Estimates for ideal, clean interfaces

{"compound": "MnPt(001) [P4/mmm] on top of RbTmS₂(0001) [R3̄m]", "method": "ML-predicted r²SCAN+rVV10", "remark": "this method failed a lab check: work of separation", "work of separation [J/m²]": 0.38}
{"compound": "Fm-3m ScB12(110) on R-3 Mo3Te4(10-11)", "method": "ML-predicted r²SCAN+rVV10", "work of separation [J/m²]": 1.36}
{"compound": "Hf(101̄1) [P6₃/mmc] on top of Ti₃InN(100) [Pm3̄m]", "method": "ML-predicted r²SCAN+rVV10", "work of separation [J/m²]": 4.13}
{"compound": "MnIr(112) [P4/mmm] on top of CdBr₂(0001) [P6₃mc] [4H polytype]", "method": "ML-predicted r²SCAN+rVV10", "remark": "this method failed a lab check: work of separation", "work of separation [J/m²]": 0.53}
{"compound": "Ti₅Al₂C₃(0001) [R3̄m] on top of ZrB₂(101̄1) [P6/mmm]", "method": "ML-predicted r²SCAN+rVV10", "work of separation [J/m²]": 3.87}
{"compound": "YGe(111) [Cmcm] on top of Ca₂Ge(100) [Pnma]", "method": "ML-predicted r²SCAN+rVV10", "remark": "this method failed a lab check: work of separation", "work of separation [J/m²]": 1.03}
{"compound": "LiPd(0001) [P6̄m2] on top of Ca₂AsI(101̄4) [R3̄m]", "method": "ML-predicted r²SCAN+rVV10", "remark": "this method failed a lab check: work of separation", "work of separation [J/m²]": 1.29}
{"compound": "PdSi(101) [Pnma] on top of Ru₂B₃(101̄0) [P6₃/mmc]", "method": "ML-predicted r²SCAN+rVV10", "work of separation [J/m²]": 3.12}
{"compound": "interface between Zn(0001) and Ta₃N₅(011) (pseudobrookite type)", "method": "ML-predicted r²SCAN+rVV10", "remark": "this method failed its lab check", "work of separation [J/m²]": 0.96}
{"compound": "ErAuSn(110) [F4̄3m] on top of Si(110) [Fd3̄m]", "method": "ML-predicted r²SCAN+rVV10", "work of separation [J/m²]": 2.31}
{"compound": "Cmc21 Ge2ON2(110) on P2/c YTaO4(11-1)", "method": "ML-predicted r²SCAN+rVV10", "work of separation [J/m²]": 1.18}
{"compound": "ScPt₃(100) [Pm3̄m] on top of HfC(100) [Fm3̄m]", "method": "ML-predicted r²SCAN+rVV10", "work of separation [J/m²]": 3.23}
{"compound": "Cmce Ga(100) on R-3m Sb(0001)", "method": "ML-predicted r²SCAN+rVV10", "work of separation [J/m²]": 0.61}
{"compound": "Mn₅Ge₃(101̄0) [P6₃/mcm] on top of Co(110) [Fm3̄m]", "method": "ML-predicted r²SCAN+rVV10", "work of separation [J/m²]": 3.59}
{"compound": "interface between Au(111) and MoB(110) (α-MoB type)", "method": "ML-predicted r²SCAN+rVV10", "remark": "this method has passed no lab check, and failed one on pairs that react", "work of separation [J/m²]": 2.6}
{"compound": "Ta₂AlC(0001) [P6₃/mmc] on top of CaMoO₄(101) [I4₁/a]", "method": "ML-predicted r²SCAN+rVV10", "remark": "this method failed a lab check: work of separation", "work of separation [J/m²]": 1.66}
{"compound": "Pm-3m Ti3AlN(100) on P4/mmm NbIr(101)", "method": "ML-predicted r²SCAN+rVV10", "work of separation [J/m²]": 3.84}
{"compound": "CrB₄(101) [Pnnm] on top of Cu₃VS₄(100) [P4̄3m]", "method": "ML-predicted r²SCAN+rVV10", "remark": "this method failed a lab check: work of separation", "work of separation [J/m²]": 1.44}
{"compound": "R-3m Ba3As2O8(0001) on R-3 La4Ti3O12(0001)", "method": "ML-predicted r²SCAN+rVV10", "work of separation [J/m²]": 1.5}
{"compound": "LaMg₃(111) [Fm3̄m] on top of GeSe(100) [Pnma]", "method": "ML-predicted r²SCAN+rVV10", "remark": "this method failed a lab check: work of separation", "work of separation [J/m²]": 1.65}
{"compound": "Bi₂MgO₆(110) [P4₂/mnm] on top of K₂SnCl₆(110) [Fm3̄m]", "method": "ML-predicted r²SCAN+rVV10", "work of separation [J/m²]": 0.39}
{"compound": "ZnSe(111)A [F4̄3m] on top of RbDyO₂(101̄4) [R3̄m]", "method": "ML-predicted r²SCAN+rVV10", "work of separation [J/m²]": 0.65}
{"compound": "PdAs₂(110) [Pa3̄] on top of Mg₃P₂(110) [Ia3̄]", "method": "ML-predicted r²SCAN+rVV10", "remark": "this method failed a lab check: work of separation", "work of separation [J/m²]": 1.44}
{"compound": "CsAu(110) [Pm3̄m] on top of Sr₂NBr(101̄4) [R3̄m]", "method": "ML-predicted r²SCAN+rVV10", "work of separation [J/m²]": 0.47}